These calculated values have been blurred a little, so none is exact

monoclinic HfO2, substitutional Sr on the Hf site as a nearest neighbour of an extra Li atom between lattice sites by approximate HSE06 (remark: at or just beyond a band edge in HSE06) => (-1/-2) level measured from the valence band maximum 5.87 eV
hexagonal GaN, H_i interstitial beside a vacant gallium site by approximate HSE06 => +1/0 level, VBM-referenced 0.98 eV
silicon, interstitial fluorine by approximate HSE06 => thermodynamic +1/-1 level above the valence band 0.41 eV
α-Al2O3 (R-3c), N_O-Zr_Al complex by approximate HSE06 => thermodynamic -1/-2 level above the valence band 8.06 eV
monoclinic ZrO2, one Hf atom in place of a host Zr atom in the first coordination shell of Si occupying one Zr site by approximate HSE06 => transition level for +1/0 relative to the VBM 0.19 eV
hexagonal La2O3, 1NN complex of an interstitial O atom with Hf on the La sublattice by approximate HSE06 => (+1/-1) level measured from the valence band maximum 2.17 eV
rock-salt MgO, vacancy of Mg next to a vacancy of O by approximate HSE06 => energy of the -1/-2 transition above the valence band top 5.01 eV